{"formula": "Na5Sc12N20", "sg": "C2/m", "case": "(010) surface", "xc": "ML-r²SCAN", "work function [eV]": 2.85}
{"formula": "Fe2Zr (100) surface", "sg": "Fd-3m, no. 227", "xc": "ML-r²SCAN", "surface energy [J/m^2]": 2.50}
{"formula": "Sb(01-12)/MoSi2N4 monolayer contact", "xc": "ML-r2SCAN+rVV10 with HSE06 band edges", "remark": "this method failed a lab check", "n-SBH [eV]": 0.47}
{"formula": "U5Nb8Ge10", "sg": "P21/c", "case": "(10-2) surface", "xc": "ML-r²SCAN", "work function [eV]": 3.69}
{"formula": "In0.625Ga0.375As–In0.125Ga0.875As heterointerface on a (001) In0.375Ga0.625As substrate", "xc": "ML-HSE06 + SOC", "remark": "this method failed a lab check", "valence band offset of the first layer with respect to the second layer [eV]": 0.01}
{"formula": "O22Pb6Ta4Zr3", "sg": "P3, no. 143", "xc": "ML-r²SCAN", "bulk modulus [GPa]": 93}
{"formula": "Mg2S4Sn", "sg": "Fd-3m, no. 227", "case": "temperature: 300", "xc": "ML-r²SCAN", "isotopically pure average lattice thermal conductivity at 300 K (r2SCAN, BTE) [W/mK]": 8.3}
{"formula": "AgBe2GaS4", "sg": "Pmn21, no. 31", "case": "interstitial Ag diffusion, ion charge: 1, path: the easiest", "xc": "ML-HSE06 on a learned potential's paths", "migration energy barrier [eV]": 0.20}
{"formula": "amorphous Te50In39Co11 oxide", "xc": "ML-r²SCAN", "remark": "a learned potential made the glass", "static relative permittivity": 16.8}
{"formula": "La2Rh3Ge", "sg": "R-3m", "xc": "ML-r²SCAN", "shear modulus [GPa]": 35.4}
{"formula": "SrPd2S4", "sg": "P21/m", "case": "neutral Pd vacancy, Pd-rich", "xc": "ML-r²SCAN", "energy of formation [eV]": 2.11}
{"formula": "HfRh6Zn5", "sg": "Pbcm, no. 57", "xc": "ML-r²SCAN", "free-carrier plasma frequency [eV]": 4.29}
{"formula": "BaO8Ru2 (22-1) surface", "sg": "C2/m, no. 12", "xc": "ML-r²SCAN", "work function [eV]": 5.90}
{"formula": "film of V(110) on antifluorite-type Na2O(111)", "xc": "ML-r2SCAN+rVV10 with HSE06 band edges", "n-SBH [eV]": 2.32}
{"formula": "Cmce BaSiN2(010) on F-43m ScAuSn(110)", "xc": "ML-r2SCAN+rVV10 with HSE06 band edges", "valence band offset of the film with respect to the substrate [eV]": -1.04}
{"formula": "amorphous 92Ta2O5–8Bi2O3 (mol%)", "xc": "ML-r²SCAN", "remark": "a learned potential made the glass", "static relative permittivity": 20.2}